Crystal	Space group	System	Functional	IP [eV]
MgCr2O4	C2	(001) surface	ML-r2SCAN	4.46